Note: every value here is a machine-learned estimate of the named method's result; none was calculated or measured. Some random noise has been added.

With surrogate r²SCAN, the film-substrate work of separation (including relaxation, with the impurity remaining on the surface where it is more stable) for the K(110)/C-terminated W₂C(110) (ζ-Fe2N type) boundary decorated with 0.50 ML of H (remark: not checked against measurements) is 1.4 J/m^2.
Question: For the Pt₃Sn(111)/Pd-terminated PdCoO₂(0001) (delafossite type) stack with 12.3 Al atoms per square nanometre between the layers (remark: this method has passed no lab check, and failed one on pairs that react), what is the relaxed separation energy per unit area in surrogate r²SCAN+rVV10? Answer: about 4.41 J/m^2.
If you need the E_bind (positive = bound) for neutral pair from neutral constituents for Pd on Si's site next to Te on O's site in α-quartz SiO2 (P3221), surrogate HSE gives 4.2 eV.
Entry for Sb occupying one Si site at the plane of contact between NbC and Si(001) (remark: an idealized interface): surrogate r²SCAN segregation energy (final minus initial energy as the dopant leaves the semiconductor interior for the best interface site) = -1.1 eV.
Entry for Cu_i-F_Si in zinc blende Si0.5Ge0.5 (an ordered alloy): surrogate HSE binding energy (neutral pair from neutral constituents, positive means attraction) = 2.17 eV.
Note that the surrogate r²SCAN work of separation (relaxed separated slabs minus the joined interface, per unit area, with the impurity on its preferred side) for the Sn(100)/W-terminated WC(0001) (tungsten carbide type) junction incorporating a sheet density of 4.6e14 S atoms per cm² (remark: not checked against measurements) is 0.8 J/m^2.
Property: pairing energy (energy released on pairing) for neutral pair from neutral constituents; system: a complex of a Zn vacancy and a substitutional Be impurity at the Zn site in zinc telluride (ZnTe) (F-43m); surrogate HSE value: about 0.3 eV.
Checked the surrogate HSE association energy (energy released on pairing, with all species neutral) for WSe₂ monolayer with the P_W substitutional defect sitting right next to one Ta atom adsorbed on the sheet and got about 4.36 eV.
In this work, the interface segregation energy (lowest-energy interface site minus semiconductor bulk site) for the Ag_i defect sitting between the Zr₀.₆Tm₀.₄O₁.₅₄N₀.₁₇ film and the Si(001) surface (remark: an idealized interface; a learned potential made the glass) at the surrogate r²SCAN level is -2.7 eV.
We consider the carbon-carbon pair (C_O–C_O) in rutile SnO2 (P42/mnm), for which the surrogate HSE binding energy (positive if they attract) (between neutral defects) is 2.69 eV.
